Estimates only: a machine-learned model predicted what each named method would give, and no value below is a calculation or measurement. Some random noise has been added.

If you need the segregation energy (energy change on moving the dopant from inside the semiconductor to its most stable interface site) for interstitial Li at the interface between a-Zr0.6Tm0.4O1.54N0.17 and Si(001) (remark: an idealized interface; a learned potential made the glass), ML-predicted r²SCAN gives about -3.06 eV.
ML-predicted r²SCAN predicts the interface segregation energy (lowest-energy interface site minus semiconductor bulk site) for the W/Ge(111) interface with a single Zn interstitial (remark: an idealized interface) to be -1.9 eV.
Density functional theory with ML-predicted r²SCAN puts the segregation energy (best interface site versus semiconductor bulk, negative values favour pile-up) for the Yb (fcc)/Si(110) interface with interstitial S (remark: an idealized interface) at -4.8 eV.
At the ML-predicted r²SCAN level, the energy of segregation (dopant at the optimal interface site minus dopant in the semiconductor) for In at a site normally held by Si in the interfacial region of Sn (white tin)/Si(110) (remark: an idealized interface) is -0.90 eV.
Q: What is the ML-predicted r²SCAN dopant segregation energy (positive if the dopant prefers the semiconductor interior to every interface site) for the V3Ge/Si(001) heterointerface hosting an extra Co atom between lattice sites (remark: an idealized interface)? A: -2.66 eV.
The ML-predicted r²SCAN data give the best-site segregation energy for Ni at an interstitial site placed at the Pt-on-Si(001) interface (remark: an idealized interface) as -1.3 eV.
In the case of one Mn atom in an interstitial position at the interface of a-La2O3 on Si(001) (remark: an idealized interface; a learned potential made the glass), the segregation energy from ML-predicted r²SCAN is about 0.24 eV.
Property: best-site segregation energy (interface minus semiconductor interior); system: an extra Mo atom between lattice sites in the interfacial region of V5Si3/Ge(001) (remark: an idealized interface); ML-predicted r²SCAN value: -3.63 eV.
Here the segregation energy (best interface site versus semiconductor bulk, negative values favour pile-up) for the Zr5Ge3 (Mn5Si3 type)/Si(111) interface with the Se-on-Si substitution (remark: an idealized interface) is given by ML-predicted r²SCAN as -1.74 eV.
